Values estimated by a neural network for known or invented materials:

compound & space group & case & functional & remark & result \\
\hline
AuIr₄La₂Sr₆ & I4̄m2 & (114) surface & ML-r²SCAN & - & vacuum work function 2.61 eV \\
BiAu₂Sb & R3̄m & - & ML-HSE06 & - & estimated E_gap 0.00 eV \\
Ti2RuO6 & Pbcn & - & ML-r²SCAN & - & ΔE_f -2.57 eV/atom \\
melt-quenched amorphous Si₂₆As₂₄Se₂₅S₂₅ & - & - & an ML model of a learned potential & - & mass per unit volume 2.85 g/cm3 \\
CdZnTe₂(001) with a TiIr overlayer & - & - & ML-r²SCAN with HSE06 band edges & this method failed a lab check & n-type Schottky barrier 0.71 eV \\
AlAsP & R3m & - & ML-HSE06, on the structure from r²SCAN+rVV10 & - & HSE06 electronic dielectric constant 8.4 \\
YAl2N3 & Cmc21 & at 300 K & ML-r²SCAN & - & lattice thermal conductivity κ_l in the absence of isotopic disorder 19.1 W/(m·K) \\
ThAg₂Cs₂Te₄ & C2/m & - & ML-r²SCAN+rVV10 & - & hole effective mass m_h* 0.68 m_0 \\
C₁₃H₁₂O₂S₂ & P2₁ & hydrogen–carbon anti-site defect pair, charge: 0 & ML-r²SCAN & - & antisite pair formation energy (nearby sites) 0.69 eV \\
Ru₅CrZr₆ & C2/m & - & ML-r²SCAN & without LO-TO splitting & ω_max(Γ) 246 cm⁻¹ \\
Th₃O₂S₃ & I4/mmm & - & ML-r²SCAN+rVV10 & - & K_0 117 GPa \\
Y4PdPt3 & Pm & - & ML-r²SCAN & - & estimated E_gap 0.00 eV \\
MnGaOF₅·4H₂O & P2₁ & (100) surface & ML-r²SCAN+rVV10 & - & γ_surf 0.44 J m-2 \\
AlMg₆Ca₂ & C2/m & - & ML-r²SCAN & - & estimated E_gap 0.00 eV \\
melt-quenched amorphous 45.2SiO₂·16.8La₂O₃·25.8HfO₂·12.3Al₂O₃ & - & - & ML-r²SCAN & a learned potential made the glass & dielectric constant κ (static) 12.4 \\
In0.0625Ga0.9375As0.75P0.25/In0.3125Ga0.6875As on GaAs(001) & - & - & ML-HSE06 + spin-orbit coupling & this method failed a lab check & electron barrier from In₀.₀₆₂₅Ga₀.₉₃₇₅As₀.₇₅P₀.₂₅ into In₀.₃₁₂₅Ga₀.₆₈₇₅As -0.35 eV \\
TiAl(101) bonded to WO₃(010) & - & - & ML-r²SCAN+rVV10 with HSE06 band edges & - & n-type Schottky barrier -0.15 eV \\
monolayer MoSi2N4 on Sc(0001) & - & - & ML-r²SCAN+rVV10 & - & unrelaxed work of separation W_sep 0.81 J m-2 \\
CrKP₂O₇ & P2₁/c & - & ML-r²SCAN+U and HSE06 & - & ε_inf 2.75 \\
Ba2FeAsO6 & Fm-3m & - & ML-r²SCAN+U & - & modulus of elasticity in shear 99 GPa \\
PdSiTe₃ & C2/m & - & ML-HSE06 & - & estimated E_gap 1.04 eV \\
Tl in Ag at 800 K & - & - & ML-r²SCAN & - & free energy of solute segregation to grain boundaries -0.23 eV \\
In₀.₄₃₇₅Al₀.₅₆₂₅As/Al₀.₆₈₇₅Ga₀.₃₁₂₅As₀.₆₈₇₅P₀.₃₁₂₅ heterostructure, strained to GaAs (001) & - & - & ML-HSE06 + spin-orbit coupling & this method failed a lab check & electron barrier from In₀.₄₃₇₅Al₀.₅₆₂₅As into Al₀.₆₈₇₅Ga₀.₃₁₂₅As₀.₆₈₇₅P₀.₃₁₂₅ -0.06 eV \\
BP(001) with an AuGa overlayer & - & - & ML-r²SCAN with HSE06 band edges & this method failed a lab check & n-type Schottky barrier 1.15 eV \\